Estimates, from a fitted model

For each compound: ML-estimated Debye temperature [kelvins]; ML-estimated Young's modulus [GPa]
NdAs₂In₂ 237 83
Ge₂Sb₃ 214 54
ZrP1.69S0.31 476 188
AsTmTi (Im-3m) 289 134
ScNb2 233 75
Zr2Ni0.8Al0.2 258 93
BGdNi₂ 327 140
YV6O6 556 223
AlTi₃AsC 561 249
NbTeS 206 63
AlH 530 71
Ba0.8Eu0.2Ge3Pt 250 96
CoAs₀.₇₅P₀.₂₅ 416 205
LaSr0.34Cu0.66ZnO4 427 158
F₂ 157 8.9
TmTlNi 215 94
V0.6Cu5.4Ge5 344 149
Ga0.11Re0.89 353 379
BeC₃ 817 219
CsMn2Se2 179 33.6
GeIn₄Te₇ 160 33.4
YCu₂Si 363 154
In₃Sb₅Cl₁₂ 154 20.5
CeCr₂NSi₂ 479 234
LaRuAsF 305 116
CaYbBi 180 56
La₂Si₁₃ 460 125
Cr₀.₇₄Ru₀.₂₆ 492 265
Rb₄Ni₃Sn₂Ge₃S₁₆ 219 34.1
TbBiSe 195 84
V₀.₄₁Nb₀.₅₉ 292 98
Cr₀.₅₂Fe₁.₄₈P 533 295